Predictions of a model fitted to DFT for known or invented materials.

ML-DFT-HSE06 run on MnNBr (space group Pmmn) finished: predicted bandgap energy = 0.1 eV
ML-r2SCAN+rVV10 with HSE06 band edges run on I4/mmm Ca4Bi2O(001) on I4/mmm Ba3In2O6(001) finished: valence band offset ΔEv (positive if lower in Ba3In2O6) = 3.0 eV
ML-r2SCAN with HSE06's shift run on amorphous Hf24.6Ta5.5Si2.3O67.6 (remark: a learned potential made the glass; this method failed a lab check) finished: predicted Eg (Tauc) = 5.1 eV
ML-DFT-HSE06 run on CoAl2TeO8 (space group Cmmm) finished: predicted bandgap energy = 2.1 eV
ML-DFT-r2SCAN run on Ba3YGd2C6 (space group C2/m) finished: plasma energy ħω_p = 2.3 eV
ML-HSE06+SOC run on In0.375Ga0.625As0.8125Sb0.1875/Al0.5625In0.4375As, coherently strained to (110)-oriented In0.9375Al0.0625P (remark: this method failed a lab check) finished: conduction band offset ΔEc (positive if lower in In0.375Ga0.625As0.8125Sb0.1875) = 0.5 eV
ML-DFT-r2SCAN run on Cs2NaZrOF5 (space group I-42m) finished: r2SCAN electronic dielectric constant = 2.5
ML-DFT-r2SCAN run on alpha-chromium, isolated Mn impurity finished: solution enthalpy referenced to the pure solute element = 0.3 eV
ML-r2SCAN+U run on NiTi4(AsO4)6 (space group Cm) (remark: without LO-TO splitting) finished: highest Γ-point phonon frequency = 1014 cm-1
ML-HSE06 on a learned potential's paths run on ZnGeSb2 (space group I-42d), migration of the zinc interstitial, ion charge: 2, path: the easiest finished: Em = 0.4 eV
ML-DFT-r2SCAN run on CeGd6AlPt9 (space group Pnma) finished: predicted bandgap energy = 0.0 eV
ML-DFT-r2SCAN run on Eu2GaSi (space group Amm2) finished: intrinsic resistivity at 300 K = 57 μΩ cm
ML-r2SCAN+D3 run on amorphous SiSbSe (atomic ratio Si:Sb:Se = 16:33:51) (remark: a learned potential made the glass) finished: E_form = -0.2 eV atom⁻¹
ML-DFT-r2SCAN run on Rb2MgSiS4 (space group I-4) finished: predicted bandgap energy = 4.0 eV
ML-r2SCAN+rVV10 run on ZrGeTe4 (space group Cmc21), neutral vacant tellurium site, Te-rich finished: defect formation energy = 1.4 eV
ML-r2SCAN+rVV10 run on Ga2PTe (space group P63/m) (remark: without LO-TO splitting) finished: highest Γ-point phonon frequency = 372 cm-1
ML-r2SCAN+rVV10 run on Al3Sc(111) on SrHfO3(001) (orthorhombic perovskite structure) (remark: this method failed a lab check) finished: interfacial cleavage energy = 1.4 J/m²
ML-DFT-r2SCAN run on MgW2CN2 (space group R-3m) finished: formation energy per atom = -0.6 eV atom⁻¹
ML-HSE06+SOC run on GaP0.75As0.25/GaP, coherently strained to (110)-oriented Al0.1875Ga0.8125P (remark: this method failed a lab check) finished: conduction band offset ΔEc (positive if lower in GaAs0.25P0.75) = 0.0 eV
ML-DFT-HSE06 run on Y3BiO7 (space group P-1), fluorine dopant on an oxygen site (remark: further charges may be stable) finished: E(0/+1) - E_VBM = 2.4 eV
ML-DFT-r2SCAN run on Y3Zr2Sb3(10-12) slab (space group P63/mcm) finished: WF = 3.5 eV
ML-DFT-r2SCAN run on CaZnAs2 (space group P4/nmm) finished: intrinsic resistivity at 300 K = 28 μΩ cm
ML-DFT-r2SCAN run on LaCo5 (space group F-43m), neutral La vacancy, La-rich finished: defect formation energy = 1.3 eV
ML-r2SCAN+rVV10 run on CsF(100)/cubic SrZrO3(100) stack (remark: this method failed a lab check) finished: work of separation (WoS) = 1.5 J/m²
ML-r2SCAN+rVV10 with HSE06 band edges run on Rh(001) on Sr-ended SrHfO3(010) (orthorhombic perovskite structure) finished: electron Schottky barrier = 2.7 eV
ML-r2SCAN+rVV10 run on Ni2SiTe4 (space group R-3m), neutral vacant tellurium site, Te-rich finished: defect formation energy = 1.5 eV
ML-DFT-r2SCAN run on manganese diboride (space group P6/mmm), B_Mn–Mn_B double antisite, charge: 0 finished: formation energy of a close antisite pair = 6.2 eV
ML-r2SCAN+rVV10 run on Cs2Ba3Bi4 (space group P21/c), (010) surface finished: ionization energy = 2.6 eV
ML-r2SCAN+rVV10 run on LuCuOPo (space group P4/nmm), (001) surface finished: specific surface energy = 0.8 J/m²
ML-r2SCAN+rVV10 run on ZrHgSiTe (space group P4/nmm) finished: plasma energy ħω_p = 3.3 eV
ML-DFT-r2SCAN run on AgB3O5 (space group Pna21) (remark: without LO-TO splitting) finished: highest Γ-point phonon frequency = 1459 cm-1
ML-r2SCAN with HSE06's shift run on amorphous boron trioxide (remark: a learned potential made the glass; this method failed a lab check) finished: predicted Eg (Tauc) = 8.1 eV